{"compound": "Bi3In3Mg2Se11", "space_group": "No. 53", "system": "vacancy on the Se sublattice, growth conditions most conducive to defect formation", "method": "ML-r2SCAN with HSE06 band edges", "remark": "further charges may be stable", "ΔE_f(q = +2) with the Fermi energy at the VBM [eV]": -0.8}